Estimates, from a fitted model

ML-estimated bandgap [eV]:
Ga2BAs3O12: 5.11
Cs₄Sb₂O₅: 3.46
Y0.75Dy0.25FeO3: 2.00
Cu₁.₁Pt₀.₄₉₈Fe₀.₃₃₂Pd₀.₁₄Bi₀.₉₇S₂.₉₆: 0.79
SrMn₂O₄: 2.17
Mg₂AgGaS₄: 3.23
Mn₀.₀₄₈Ga₁.₉₅₂O₃: 4.59
LaMg3P3 (P63/mmc): 1.16
B₃FeS₂O₁₂: 3.10
Rb₂.₆K₀.₄Li₄N₇O₁₄: 3.21
Cr2Nd2Br9S: 1.90
KEu₃GeS₇: 1.71
Ga₀.₈Fe₁.₂Se₃: 0.68
Na₀.₉Cu₀.₁Sc₅S₈: 2.09
Fe₂Si₂O₇: 2.75
NiPdO3: 1.50